Estimates for ideal, clean interfaces

crystal  method  work of separation [J/m²]
P63/mmc Dy(10-11) on P4/mmm PdHg(110)  ML-estimated r2SCAN+rVV10  2.7
SiTe₂(0001) on top of Re(101̄1)  ML-estimated r2SCAN+rVV10  2.9